Surrogate-model predictions

compound; theory; remark; work of separation W_sep [J/m2]
BaO(100) [Fm-3m] on Cu2ZnGeTe4(001) [I-4]; ML-r²SCAN+rVV10; -; 1.03
CaWO4(001) [I41/a] on SiO2(001) [P43212]; ML-r²SCAN+rVV10; -; 2.3
I4/mmm In(001) on Fddd Sc2Te3(001); ML-r²SCAN+rVV10; this method failed a lab check: work of separation; 0.54
BiCuS2(001) [Pnma] on LaSF(001) [P4/nmm]; ML-r²SCAN+rVV10; -; 0.5
Ag3Sn(001) [Pmmn] on ZnSnSb2(110) [I-42d]; ML-r²SCAN+rVV10; this method failed a lab check: work of separation; 0.92
W(111) [Pm-3n] on VTc(111) [Pm-3m]; ML-r²SCAN+rVV10; -; 6.93
FeCo(110) [Pm-3m] on LiI(110) [Fm-3m]; ML-r²SCAN+rVV10; this method failed a lab check: work of separation; 0.77
Pd16S7(110) [I-43m] on Li3As(0001) [P63/mmc]; ML-r²SCAN+rVV10; this method failed a lab check: work of separation; 1.77
SrNiF6(11-20) [R-3m] on BeO2H2(001) [P212121]; ML-r²SCAN+rVV10; -; 0.71
Cu2S(101) [P43212] on CaHBr(001) [P4/nmm]; ML-r²SCAN+rVV10; -; 0.25
R-3m YOF(0001) on P3121 Se(10-10); ML-r²SCAN+rVV10; -; 0.25
In(101) [I4/mmm] on MoB2(10-11) [R-3m]; ML-r²SCAN+rVV10; -; 2.63
SmRh(110) [Pm-3m] on Pt2B(0001) [P63/mmc]; ML-r²SCAN+rVV10; -; 3.4
CuAu3(100) [Pm-3m] on NiSi(011) [Pnma]; ML-r²SCAN+rVV10; -; 2.87
Ba2CaWO6(101) [I4/m] on ZnCl2(110) [Pna21]; ML-r²SCAN+rVV10; -; 0.48
Sr(0001) [P63/mmc] on LiI(111) [Fm-3m]; ML-r²SCAN+rVV10; this method failed a lab check: work of separation; 0.47
YbIn(111) [Pm-3m] on Ni3S2(21-31) [R32]; ML-r²SCAN+rVV10; -; 1.95
Rh(100) [Fm-3m] on YIr2(111) [Fd-3m]; ML-r²SCAN+rVV10; -; 4.58
Ag(100) [Fm-3m] on Mo2N(100) [I41/amd]; ML-r²SCAN+rVV10; -; 2.64
Nb3B4(001) [Immm] on CuBSe2(103) [I-42d]; ML-r²SCAN+rVV10; this method failed a lab check: work of separation; 2.42
Zr9S2(001) [I41/amd] on Pd2Ge(10-10) [P-62m]; ML-r²SCAN+rVV10; -; 4.04
Cu3Au(100) [Pm-3m] on MoS2(0001) [P63/mmc]; ML-r²SCAN+rVV10; this method failed a lab check: work of separation; 1.38
Fm-3m Pt(110) on Pnma NdGaO3(001); ML-r²SCAN+rVV10; this method failed a lab check: work of separation; 2.12
R-3m RbLuO2(0001) on Pnma Ca3SiO(110); ML-r²SCAN+rVV10; -; 0.24